Estimated by a model fitted to DFT

ZnO in P63mc, vanadium migration by the interstitial mechanism, wurtzite, charge +1 by ML-estimated r²SCAN → migration barrier 1.01 eV
Si, interstitial Fe diffusion, triply positive by ML-HSE → migration barrier 0.94 eV
cuprite Cu2O in Pn-3m, no. 224, interstitial F diffusion, singly positive by ML-r²SCAN → migration barrier 0.92 eV
zinc-blende BAs in F-43m, no. 216, interstitial C diffusion, doubly positive by estimated HSE → migration barrier 1.26 eV